Surrogate-model predictions

Within estimated r2SCAN, the +1 state of interstitial Au in monoclinic ZrO2 is found to have a migration barrier of 2.32 eV.
The -1 state of substitutional As on the O sublattice diffusing with a O vacancy in ZnO (P63mc) (wurtzite) was studied in estimated r2SCAN, where its hopping barrier for long-range diffusion equals 2.77 eV.
Within estimated r2SCAN, P migration by the interstitial mechanism in Al2O3 (R-3c) (corundum, charge +1) is found to have an activation energy for migration of 1.92 eV.
One C atom in an interstitial position and the Ti_Ga substitutional defect side by side in zinc-blende GaAs (F-43m) was studied in estimated HSE06, where its pair binding energy (Ti_Ga(+1) + C_i(0) → Ti_Ga–C_i(+1)) equals 0.52 eV.
A nearest-neighbor pair of interstitial Ni and Y replacing a Ca atom in α-CaF2 was studied in surrogate HSE06, where its neutral binding energy equals 1.09 eV.
Within surrogate HSE06, Sn substituting for Zn paired with an O_i interstitial in zinc-blende ZnSe is found to have a fixed-charge binding energy for Sn_Zn(0) + O_i(0) → Sn_Zn–O_i(0) of 0.24 eV.
A complex of a Li interstitial and an O atom at an interstitial site in wurtzite GaN (P63mc) was studied in ML-predicted HSE06, where its binding energy (positive if they attract) (between neutral defects) equals 1.1 eV.
A complex of a vacancy on the Zr sublattice and the Cu_Hf substitutional defect at nearest-neighbour separation in Hf0.5Zr0.5O2 in hafnia's polar orthorhombic form, with Hf and Zr in alternate (001) planes was studied in ML-estimated HSE06, where its binding energy (positive if they attract) (Cu_Hf(-2) + v_Zr(-1) → Cu_Hf–v_Zr(-3)) equals 0.89 eV.
Within ML-HSE06, a S_C substitution next to an iron atom at an interstitial site in diamond (C) is found to have a defect-pair binding energy for S_C(+1) + Fe_i(0) → S_C–Fe_i(+1) of 1.63 eV.
Interstitial C atoms with charge -1 in silicon was studied in ML-predicted r2SCAN, where its migration energy equals 0.55 eV.
Ga on Sb's site next to O on Sb's site in zinc-blende GaSb (F-43m) was studied in ML-predicted HSE06, where its binding energy with the Fermi level at the conduction band's bottom equals -0.02 eV.
Within surrogate HSE06, Bi migration by the vacancy mechanism in SiC (P63mc) (4H, on C's site, paired with a vacancy of C, charge +1) is found to have a migration barrier of 6.27 eV.
Within ML-HSE06, Al on the Ge site paired with Si substituting for Ge in rutile GeO2 is found to have a pair binding energy for a Fermi level at the valence band's top of 0.14 eV.
The Lu-on-W substitution in the first coordination shell of Ga substituting for Se in 2H-WSe2 was studied in ML-predicted HSE06, where its fixed-charge binding energy for Ga_Se(-1) + Lu_W(-1) → Ga_Se–Lu_W(-2) equals -0.14 eV.
Within surrogate HSE06, the N_O-V_Hf pair in baddeleyite-type HfO2 is found to have a charge-neutral pair binding energy of 4.17 eV.
Within ML-predicted HSE06, a nearest-neighbor pair of a F_i interstitial and a carbon interstitial in bulk hexagonal BN is found to have a binding energy of the complex formed via C_i(0) + F_i(-1) → C_i–F_i(-1) of 1.43 eV.
Within estimated HSE06, Be on Zn's site next to Zn on Ga's site in InGaZnO4 (P2/m) (an ordered alloy) is found to have a binding energy (positive if they attract) (between neutral defects) of 0.25 eV.
A Fe_i interstitial next to an extra, interstitial Mn atom in zinc-blende SiGe (an ordered alloy) was studied in ML-predicted HSE06 (remark: shallow levels aren't counted), where its thermodynamic charge transition level (+1/0) from the valence band equals 0.84 eV.
Within ML-HSE06, substitutional Al on the Ga sublattice paired with a Ge atom occupying a Ga site in zinc-blende GaP is found to have a binding energy associated with Al_Ga(0) + Ge_Ga(+1) → Al_Ga–Ge_Ga(+1) of 0.01 eV.
Ge on Al's site next to Mn on Al's site in wurtzite AlN was studied in surrogate HSE06, where its association energy for Ge_Al(+1) + Mn_Al(+2) → Ge_Al–Mn_Al(+3) equals -1.1 eV.
A single Ti atom replacing In adjacent to Mo on the In sublattice in bixbyite In2O3 (Ia-3) was studied in surrogate HSE06 (remark: shallow levels aren't counted), where its +3/+2 transition level relative to the CBM (downward) equals 0.53 eV.
A nearest-neighbor pair of a H_i interstitial and Sc on the Ga site in β-Ga2O3 was studied in surrogate HSE06, where its binding energy (positive if they attract) (Fermi level at mid-gap) equals 0.09 eV.
A complex of a Re atom occupying a Sc site and a Na interstitial in bixbyite Sc2O3 was studied in ML-predicted HSE06, where its binding energy (positive if they attract) (Fermi level at the conduction band's bottom) equals 0.99 eV.
Within surrogate r2SCAN, Se interstitial, q = +2 in BAs (F-43m) (zinc-blende) is found to have a hopping barrier for long-range diffusion of 1.9 eV.